ML estimates

With ML-r2SCAN meta-GGA, we obtain for Ca₄PdZn₃ (#25) a mass density of 3.75 g cm⁻³.
Calculations on MoFeNiIr (#160) with ML-r2SCAN meta-GGA yield a mass density of 12.8 g cm⁻³.
With ML-r2SCAN meta-GGA, we obtain for Mn₃Nb₂Al₃V (#194) a mass density of 5.97 g cm⁻³.
Calculations on Sr₃N₂ (#87) with ML-r2SCAN meta-GGA yield a mass density of 4.33 g cm⁻³.
Calculations on YNi₄As₁₂ (#204) with ML-r2SCAN meta-GGA yield a mass density of 6.88 g cm⁻³.
With ML-r2SCAN meta-GGA, we obtain for CaLa7P40Rh8 (P4/mmm) a mass density of 4.84 g cm⁻³.
With ML-r2SCAN meta-GGA, we obtain for SrMnSb (#129) a mass density of 5.21 g cm⁻³.
With ML-r2SCAN meta-GGA, we obtain for Pd₈Ti₂Bi (#12) a mass density of 11.0 g cm⁻³.
With ML-rev-vdW-DF2, we obtain for LiMgPa₁₆S₃₄ (#12) a mass density of 6.74 g cm⁻³.
Calculations on Nb₄SiC₂As (#187) with ML-r2SCAN meta-GGA yield a mass density of 7.33 g cm⁻³.
With ML-r2SCAN meta-GGA, we obtain for Ni₁₀Sn₅Te₃ (#2) a mass density of 8.52 g cm⁻³.
With ML-r2SCAN meta-GGA, we obtain for Mn2NiRu4Rh (Pmmm) a mass density of 10.7 g cm⁻³.
Calculations on Ti₃Sn₄OsO₁₆ (#47) with ML-r2SCAN+rVV10 yield a mass density of 6.55 g cm⁻³.
Calculations on KZnAlAs₂ (#67) with ML-r2SCAN+rVV10 yield a mass density of 3.89 g cm⁻³.
With ML-r2SCAN meta-GGA, we obtain for Au3Ti3Te8 (R-3m) a mass density of 7.53 g cm⁻³.
Calculations on GeIn₈ (#139) with ML-r2SCAN meta-GGA yield a mass density of 7.21 g cm⁻³.